# Estimates from a network trained on simulations for possibly hypothetical materials

We ran ML-r2SCAN on Hg₃BCNCl₂ (space group Pnma) and found that its vibrational energy at 0 K is 60.3 meV atom⁻¹.
We ran ML-r2SCAN+rVV10 on the magnesium zinc tin oxide MgZnSnO₄ (space group I4̄) and found that its vibrational energy at 0 K is 67.9 meV atom⁻¹.
When Mg₂As₂S₆ (space group C2/m) is calculated with ML-r2SCAN+rVV10, the vibrational energy at 0 K is 43.8 meV atom⁻¹.
When Mn₃Rb₄O₈Cl₂ (space group I4/mmm) is calculated with ML-r2SCAN+U+rVV10, the vibrational energy at 0 K is 54.1 meV atom⁻¹.
When the barium zinc hafnium telluride Ba₂ZnHfTe₅ (space group Cmc2₁) is calculated with ML-r2SCAN+rVV10, the vibrational energy at 0 K is 18.0 meV atom⁻¹.
We ran ML-r2SCAN on the zirconium cobalt germanide Zr₁₀Co₃Ge₉ (space group C2/m) and found that its vibrational energy at 0 K is 32.5 meV atom⁻¹.
We ran ML-r2SCAN+U on the indium aluminum chromium oxide InAlCr₂O₆ (space group R3) and found that its vibrational energy at 0 K is 77 meV atom⁻¹.
When the silver calcium niobium oxide AgCa₃NbO₆ (space group R3̄c) is calculated with ML-r2SCAN, the vibrational energy at 0 K is 53.9 meV atom⁻¹.
When GaBe₂PN₄ (space group Pc) is calculated with ML-r2SCAN, the vibrational energy at 0 K is 111 meV atom⁻¹.
When LuIn3Ga3As7 (space group I-4m2) is calculated with ML-r2SCAN+rVV10, the vibrational energy at 0 K is 28.8 meV atom⁻¹.
When Co₂Tb₂At (space group P6₃/mmc) is calculated with ML-r2SCAN, the vibrational energy at 0 K is 21.9 meV atom⁻¹.
When the barium titanium iridium oxide Ba₉Ti₂IrO₁₅ (space group Cm) is calculated with ML-r2SCAN, the vibrational energy at 0 K is 47.7 meV atom⁻¹.
We ran ML-r2SCAN on Hf2Ti13Al4C5 (space group Immm) and found that its vibrational energy at 0 K is 57.2 meV atom⁻¹.
We ran ML-r2SCAN+rVV10 on InAsO2 (space group R3m) and found that its vibrational energy at 0 K is 52.5 meV atom⁻¹.
We ran ML-r2SCAN on the magnesium yttrium oxide MgY₂O₄ (space group Imma) and found that its vibrational energy at 0 K is 62.1 meV atom⁻¹.
We ran ML-r2SCAN on Co₃Sb₅Pd (space group C2/m) and found that its vibrational energy at 0 K is 28.3 meV atom⁻¹.